Machine-learning estimates, not calculations

We ran ML-DFT-HSE06 on the nitrogen–scandium complex (N_i–Sc_Ga) in GaN (gallium nitride) (remark: shallow levels aren't counted) and found that its (0/-) thermodynamic transition level above the valence band edge is 2.44 eV.